About these data: all values are estimated by a machine-learned model of the named method and are neither calculated nor measured. Some random noise has been added.

The short answer is that the ML-predicted HSE06 pairing energy (isolated neutral defects minus neutral pair, positive if bound) for a complex of Mo substituting for Zn and Zn at an interstitial site at nearest-neighbour separation in wurtzite ZnO is -0.4 eV.
We report the ML-predicted HSE06 neutral-pair binding energy (positive when the pair is more stable than its separate neutral parts) for the Ru-on-Ge substitution in the first coordination shell of Co at an interstitial site in quartz-type GeO2 as 4.0 eV.
The ML-predicted r2SCAN result for the interface segregation energy (referenced to the dopant inside the semiconductor, negative if the best interface site attracts it) of C at a site normally held by Si sitting between the La film and the SiGe(001) surface (remark: an idealized interface) is -1.4 eV.
ML-predicted r2SCAN | a single B interstitial at the plane of contact between ZrVSi and Si(110) (remark: an idealized interface) | best-site segregation energy | about -3.4 eV
This section concerns the Mo(110)/B-ended TiB2(0001) (aluminium diboride structure) interface with Al at an areal density of 11.1 nm^-2 (remark: not checked against measurements), whose relaxed work of separation (cost per unit area of detaching the film, with the impurity on the more favourable face) in ML-predicted r2SCAN is 3.52 J/m2.
In the case of NiAl(110) bonded to C49-type HfSi2(101) with an amount of P equivalent to 1/4 ML in between (remark: this method has passed no lab check, and failed one on pairs that react), the relaxed interfacial work of separation from ML-predicted r2SCAN+rVV10 is 2.5 J/m².
Checked the ML-predicted r2SCAN best-site segregation energy (interface minus semiconductor interior) for the NbIr/Si(110) heterointerface hosting an interstitial Co atom (remark: an idealized interface) and got -2.09 eV.
Note that the ML-predicted HSE06 pair stabilization energy (energy saved by combining two neutral defects into a neutral complex) for an interstitial Hf atom directly beside Sb on the C sublattice in 3C-SiC is about 0.28 eV.
The table lists the ML-predicted r2SCAN film-substrate work of separation (including relaxation, with the impurity remaining on the surface where it is more stable) for Al3Sc(111) on TiSi2(111) (C49 structure) with S impurities at 2.9e14 cm⁻² where the two meet (remark: not checked against measurements) as 1.0 J/m².
Q: What is the ML-predicted r2SCAN dopant segregation energy (positive if the dopant prefers the semiconductor interior to every interface site) for the amorphous Dy0.6Hf0.4O1.7/SiGe3(001) heterointerface hosting Mg on the Si sublattice (remark: an idealized interface; a learned potential made the glass)? A: -4.4 eV.
Note that the ML-predicted r2SCAN interfacial segregation energy (energy at the preferred interface site, taking the semiconductor interior as zero) for the amorphous Lu0.8Nb0.2O1.7/Ge(001) interface with Sc at an interstitial site (remark: an idealized interface; a learned potential made the glass) is -5.6 eV.
The short answer is that the ML-predicted HSE06 pair binding energy (neutral charge states, negative if unbound) for a defect pair in SrTiO3 (I4/mcm) with P substituting for O next to the F_i defect is 1.71 eV.
Here the impurity-modified work of separation for Pd(001)/PtCoO2(01-12) (delafossite structure) with N at 0.89 monolayer coverage between film and substrate (remark: this method has passed no lab check, and failed one on pairs that react) is given by ML-predicted r2SCAN+rVV10 as 0.5 J/m².
At the ML-predicted r2SCAN level, the dopant segregation energy for the Sb-on-Si substitution at the boundary between SiGe(001) and a film of ZrGe (remark: an idealized interface) is about -1.5 eV.
The ML-predicted HSE06 value of the pair binding energy for the centre in rock-salt MgO resulting from the capture of the Zr_i defect by a vacancy left by a missing O atom (remark: all defects neutral) is 3.21 eV.
